Rough figures, taken from calculations and perturbed at random

Compound & Space group & Case & Functional & Remark & Result \\
\hline
orthorhombic HfO$_2$ & Pca2$_1$ & nearest-neighbor Ti$_{\mathrm{Hf}}$–H$_{\mathrm{i}}$ pair & approximate HSE06 & - & transition level ε(0/2−) measured from the VBM 4.34 eV \\
diamond cubic Si & - & nearest-neighbor Se$_{\mathrm{Si}}$–Sn$_{\mathrm{Si}}$ pair & approximate HSE06 & - & transition level ε(2+/+) measured from the VBM 1.21 eV \\
monoclinic ZrHfO$_4$ & Pc & nearest-neighbor C$_{\mathrm{O}}$–La$_{\mathrm{Zr}}$ pair, alloy in an ordered configuration & approximate HSE06 & the host may rearrange around C_O–La_Zr(+5); C_O–La_Zr(+5) may not be converged; the host may rearrange around C_O–La_Zr(+3) & transition level ε(5+/3+) measured from the VBM 2.53 eV \\
4H-SiC & - & nearest-neighbor Cl$_{\mathrm{C}}$–Sc$_{\mathrm{Si}}$ pair & approximate HSE06 & - & transition level ε(0/−) measured from the VBM 2.98 eV \\